About these data: all values are estimated by a machine-learned model of the named method and are neither calculated nor measured. Some random noise has been added.

For reference, the estimated HSE06 defect-pair binding energy (all species neutral, positive for attraction) for interstitial Cu immediately neighbouring Ni on a host lattice site in silicon is 1.80 eV.
Estimated HSE06 predicts the overall binding energy for the vacancy-centred ZnGe2V cluster in silicon (remark: all defects neutral) to be 3.0 eV.
For the complex formed when Ru at an interstitial site joins a cluster of one Mg substituted next to a vacancy in silicon (remark: all defects neutral), estimated HSE06 gives the interstitial trapping energy as 3.11 eV.
For the complex formed when an extra Cl atom between lattice sites joins a vacancy with one C on neighbouring lattice sites in Ge (Fd-3m), we find the estimated HSE06 attachment energy (one extra neutral interstitial joining a neutral cluster, positive if bound) to be 3.06 eV.
Within the estimated HSE06 approximation, the neutral-pair binding energy (positive when the pair is more stable than its separate neutral parts) for a single Mn atom replacing Si with an extra Cl atom between lattice sites as its nearest neighbour in Si takes the value 0.71 eV.
The pair binding strength (energy by which the neutral pair lies below its separate neutral constituents) obtained with estimated HSE06 for a pair of adjacent defects in Ge comprising a single In atom replacing Ge and Sr occupying one Ge site is 0.6 eV.
[estimated HSE06] The neutral-pair binding energy (positive when the pair is more stable than its separate neutral parts) for Ge with Ni substituting for Ge sitting right next to the P-on-Ge substitution is 1.29 eV.
Entry for O at an interstitial site immediately neighbouring the Ag interstitial in Ge: estimated HSE06 complex binding energy (sum of the two neutral formation energies minus that of the neutral pair) = 0.2 eV.
With estimated HSE06, the total binding energy for a vacancy decorated with one As and one P on adjacent substitutional sites in germanium (remark: all defects neutral) is 2.9 eV.
Estimated HSE06 predicts the neutral binding energy (referenced to the two isolated neutral defects, positive if pairing is favoured) for a pair of adjacent defects in Ge (Fd-3m) comprising an interstitial Ti atom and Bi substituting for Ge to be 0.3 eV.
Entry for interstitial vanadium taken up by a vacant Si site in SiGe, ordered as zinc blende (the real alloy is random) (remark: all defects neutral): estimated HSE06 binding energy = 2.81 eV.
Here the neutral complex binding energy for an extra Ta atom between lattice sites paired with Co on a host lattice site at nearest-neighbour distance in germanium is given by estimated HSE06 as 2.42 eV.
Question: For Cd occupying one Ge site adjacent to Co substituting for Si in SiGe, what is the pair binding energy (energy of the isolated neutral defects minus that of the neutral pair) in estimated HSE06? Answer: about 0.5 eV.
Estimated incremental binding energy (separate cluster and interstitial minus the combined complex, all neutral) for the B4V complex in germanium with O at an interstitial site attached (estimated HSE06): 2.9 eV.
Checked the estimated HSE06 pair stabilization energy (energy saved by combining two neutral defects into a neutral complex) for Li substituting for Si as a nearest neighbour of substitutional As on the Ge site in SiGe (F-43m) and got 2.0 eV.
